At the ML-HSE level, Na substituting for Ba (Na$_{\mathrm{Ba}}$) in Ba$_{3}$O$_{9}$W$_{2}$ [R$\bar{3}$c, no. 167] (remark: further charges may be stable) shows a transition level above valence band (0/-1) of 0.81 eV.
According to ML-GW (G0W0 from r2SCAN), Ba$_{2}$S$_{5}$Sn [P2$_{1}$/c, no. 14] has a predicted band gap of 3.49 eV.